ML estimates for possibly hypothetical materials (not calculations).

Calculations on Al$_{3}$Ag (P6$_{3}$/mmc) with ML-DFT-r2SCAN yield a predicted band-gap energy of 0.00 eV. With ML-DFT-r2SCAN, we obtain for the (001) surface of Ca2WO4 (P4122) an E$_{vac}$ − E$_{VBM}$ of 2.29 eV. Calculations on Ca2Ni3Ga4Si (P-4m2) with ML-DFT-r2SCAN yield a plasma frequency of 4.64 eV. Calculations on vacancy-mediated phosphorus self-diffusion in Ba$_{2}$Ag$_{4}$PPd$_{4}$ (Amm2) (path: the easiest) with ML-r²SCAN on a learned potential's paths yield a migration energy of 1.62 eV. With ML-r²SCAN+rVV10, we obtain for ZnInBSe$_{4}$ (I$\bar{4}$) a m$_{h}$* of 0.79 m_e. With ML-DFT-r2SCAN, we obtain for Y$_{2}$CuAg (Fm$\bar{3}$m) a plasma frequency of 4.88 eV. Calculations on nitrogen replacing selenium in Ag$_{2}$GaAlSe$_{4}$ (I$\bar{4}$) with ML-DD-RSH-CAM (remark: further charges may be stable) yield a charge-state transition level (0/-) referenced to the VBM of 0.42 eV. Calculations on CsPr$_{2}$Li$_{3}$Te$_{5}$ (Cmcm) (T = 300 K) with ML-r²SCAN+rVV10 yield an isotope-pure lattice thermal conductivity (LTC) of 1.30 W/(m K).